Estimates, from a fitted model

ML-estimated melting point [K]:
Ag2Nb = 1400
Zn0.8Sr0.2F2 = 1200
BaLi2Mg(PO4)2 = 1400
Fe0.91Mn0.09 = 1600
Tl3SbSe3 = 620
K9Nd3PdF20 = 1100
Pr26Ni8In9 = 1000
KSiNO = 1500
Li5Pt = 790
Ga2Pb = 400
Cd0.2Pb0.8F2 = 1000
LaTl8Co13Sn6Pb2 = 1100
LuO = 2800
CsAg(PHf3)2 = 2000
WO4 = 670
Rb4BaV2Se8 = 1100
ScSeI = 1500
Ca0.5Sr0.5F2 = 1500
Sn2SbS2Br3 (#63) = 650
Na5TlO4 (#137) = 1200
La3TbGePt3O11 = 1800
Pr26Ga9Os8 = 1100
Nb5Al3 = 2100
Cs2SnH2O4 = 860
Rb3NdF6 = 1300
Hf0.94Zr0.06C0.94 = 4000
RbAg3O2 = 890
K3LaI6 (#225) = 850
Na2Os2S5 = 1200
CuY2F8 = 1300
Cu2GaEu2S = 1300
Sc57Ir13 = 1600